Machine-learning estimates, not calculations

According to ML-estimated r2SCAN, Hf on Y moving with a neighbouring V_Y carrying total charge -2 in YOF (R-3m) (rhombohedral) has an energy barrier for diffusion (excluding formation) of 3.19 eV.

At the estimated r2SCAN level, the +1 state of Cr on interstitial sites in Al2O3 (C2/m) (θ-phase) shows a diffusion barrier of 0.4 eV.

At the ML-HSE06 level, Cd on Sn's site next to Zr on Sn's site in rutile SnO2 shows a complex binding energy for total charge +1 of 0.43 eV.

According to ML-HSE06, a complex of a lanthanum atom occupying a gallium site and manganese replacing a gallium atom in wurtzite GaN (remark: shallow levels aren't counted) has a location of ε(+1/0) above the valence band edge of 0.89 eV.

At the ML-predicted HSE06 level, a complex of a Bi_C substitution and Sn replacing a Si atom in 4H-SiC (remark: shallow levels aren't counted) shows a thermodynamic +2/+1 level above the valence band of 0.37 eV.

At the ML-predicted HSE06 level, a complex of a single Sc atom replacing Zr and a vacant Zr site at nearest-neighbour separation in monoclinic ZrO2 (P21/c) (remark: shallow levels aren't counted) shows a transition level above valence band (-1/-2) of 2.14 eV.

At the ML-predicted HSE06 level, Ga on C's site next to S on C's site in diamond (remark: shallow levels aren't counted) shows a transition level above valence band (+1/0) of 3.92 eV.

According to surrogate HSE06, the nearest-neighbour pair of one Mg atom in place of a host Si atom and one Y atom in place of a host Si atom in β-Si3N4 (remark: shallow levels aren't counted) has a -2/-3 thermodynamic level (from VBM) of 2.56 eV.

According to estimated HSE06, the Te_O-Be_i complex in α-quartz SiO2 has a binding energy associated with Te_O(-1) + Be_i(0) → Te_O–Be_i(-1) of 0.93 eV.

According to surrogate HSE06, Cu on Si's site next to interstitial Ni in orthorhombic Si2N2O (remark: shallow levels aren't counted) has a (0/-1) level measured from the valence band maximum of 1.84 eV.

At the surrogate HSE06 level, Bi at a Ge site next to the Si vacancy in zinc-blende SiGe (F-43m) (an ordered alloy) (remark: shallow levels aren't counted) shows a transition level above valence band (0/-1) of 0.49 eV.

According to ML-estimated HSE06, the Co_i defect and Cl occupying one S site on neighbouring sites in bulk 2H-MoS2 (remark: shallow levels aren't counted) has a transition level above valence band (+2/+1) of 0.47 eV.

According to ML-HSE06, Lu on the Hf sublattice paired with the Br-on-O substitution at nearest-neighbour distance in hafnon (HfSiO4) has a binding energy when E_F lies at the valence band's top of 0.8 eV.

At the surrogate HSE06 level, the Mg vacancy adjacent to the O vacancy in rock-salt MgO shows a fixed-charge binding energy (q = +1) of 1.86 eV.

At the surrogate HSE06 level, phosphorus on the arsenic site paired with a H_i interstitial in zinc-blende GaAs shows a binding energy (positive if they attract) (Fermi level at the valence band's top) of 0.42 eV.

At the surrogate HSE06 level, substitutional tellurium on the nitrogen sublattice next to titanium on the aluminum site in wurtzite AlN (P63mc) (remark: shallow levels aren't counted) shows a +3/+2 level, VBM-referenced of 0.06 eV.

According to ML-predicted HSE06, Be on W's site next to interstitial C in 2H-WSe2 (P63/mmc) (remark: shallow levels aren't counted) has a ε(-1/-2) referenced to the valence band edge of 0.93 eV.

According to surrogate HSE06, the nearest-neighbour pair of the Cu_In substitutional defect and the In monovacancy in zinc-blende InP (F-43m) has a fixed-charge binding energy (q = +1) of 1.18 eV.

According to ML-estimated HSE06, the nearest-neighbour pair of the Sn_Ca substitutional defect and Sn at a site normally held by Ca in fluorite CaF2 (remark: shallow levels aren't counted) has a thermodynamic charge transition level (+2/0) from the valence band of 5.29 eV.

According to ML-estimated HSE06, substitutional Pt on the Si site immediately neighbouring Au at a site normally held by Si in silicon (remark: shallow levels aren't counted) has a ε(-1/-2) referenced to the valence band edge of 1.04 eV.

According to ML-predicted HSE06, a complex of a F_As substitution and lanthanum replacing an aluminum atom in zinc-blende AlAs has a binding energy in the neutral charge state of 1.38 eV.

According to ML-predicted HSE06, the Cd-on-In substitution and Zn at a site normally held by Ga side by side in crystalline InGaZnO4, with Ga and Zn ordered in rows (remark: shallow levels aren't counted) has a -1/-2 level relative to the VBM of 1.12 eV.

According to ML-predicted HSE06, the Nb_Ga-V_O pair in β-Ga2O3 (remark: shallow levels aren't counted) has a location of ε(+1/0) above the valence band edge of 3.42 eV.

According to ML-estimated HSE06, a nearest-neighbor pair of substitutional hafnium on the scandium sublattice and cadmium replacing a scandium atom in bixbyite Sc2O3 has a defect-pair binding energy for Cd_Sc(0) + Hf_Sc(+1) → Cd_Sc–Hf_Sc(+1) of 0.11 eV.